Estimated by a model fitted to DFT

{"compound": "4H-SiC", "system": "Au_Si-P_Si complex", "method": "ML-predicted HSE06", "remark": "shallow levels aren't counted", "transition level above valence band (0/-1) [eV]": 1.52}
{"compound": "wurtzite GaN", "space_group": "P63mc", "system": "Nb on Ga's site next to Ni on Ga's site", "method": "estimated HSE06", "remark": "shallow levels aren't counted", "transition level above valence band (+1/0) [eV]": 2.46}
{"compound": "rhombohedral LaAlO3", "space_group": "R-3c", "system": "Ga_La-Ti_La complex", "method": "ML-estimated HSE06", "remark": "shallow levels aren't counted", "transition level above valence band (-1/-2) [eV]": 4.48}
{"compound": "2H-MoS2", "space_group": "P6_3/mmc", "system": "Mn_Mo-Si_Mo complex", "method": "ML-HSE06", "remark": "shallow levels aren't counted", "transition level above valence band (-1/-2) [eV]": 1.26}
{"compound": "bixbyite In2O3", "space_group": "Ia-3", "system": "B_In-Fe_i complex", "method": "ML-predicted HSE06", "remark": "shallow levels aren't counted", "transition level above valence band (+3/+2) [eV]": 0.99}
{"compound": "A-type La2O3", "system": "v_O-Na_i complex", "method": "ML-predicted HSE06", "remark": "shallow levels aren't counted", "transition level above valence band (+1/-1) [eV]": 4.77}
{"compound": "monoclinic ZrO2", "system": "Co_i-K_i complex", "method": "ML-HSE06", "remark": "shallow levels aren't counted", "transition level above valence band (+1/0) [eV]": 4.55}
{"compound": "zinc-blende InP", "system": "Ga_P-Cu_i complex", "method": "surrogate HSE06", "remark": "shallow levels aren't counted", "transition level above valence band (+2/+1) [eV]": 0.21}
{"compound": "sphalerite (ZnS)", "system": "C_i-Na_i complex", "method": "ML-HSE06", "remark": "shallow levels aren't counted", "transition level above valence band (+2/+1) [eV]": 0.62}
{"compound": "beta-Ga2O3", "system": "Be_Ga-Br_O complex", "method": "estimated HSE06", "remark": "shallow levels aren't counted", "transition level above valence band (+1/0) [eV]": 0.71}
{"compound": "HfO2", "space_group": "Pca2_1", "system": "Sn_Hf-Cr_i complex", "method": "estimated HSE06", "remark": "shallow levels aren't counted", "transition level above valence band (0/-2) [eV]": 4.53}
{"compound": "zinc-blende GaAs", "space_group": "F-43m", "system": "F_As-N_i complex", "method": "ML-predicted HSE06", "remark": "shallow levels aren't counted", "transition level above valence band (0/-1) [eV]": 1.09}
{"compound": "HfSiO4", "space_group": "I41/amd", "system": "B on Hf's site next to Te on O's site", "method": "estimated HSE06", "remark": "shallow levels aren't counted", "transition level above valence band (-2/-3) [eV]": 6.37}
{"compound": "anatase (TiO2)", "system": "Te_O-v_Ti complex", "method": "ML-HSE06", "remark": "shallow levels aren't counted", "transition level above valence band (+1/-2) [eV]": 2.33}
{"compound": "θ-Al2O3", "space_group": "C2/m", "system": "Mo on Al's site next to W on Al's site", "method": "surrogate HSE06", "remark": "shallow levels aren't counted", "transition level above valence band (0/-1) [eV]": 5.46}
{"compound": "2H-WS2", "space_group": "P6_3/mmc", "system": "Se_S-Si_W complex", "method": "ML-HSE06", "remark": "shallow levels aren't counted", "transition level above valence band (0/-1) [eV]": 0.31}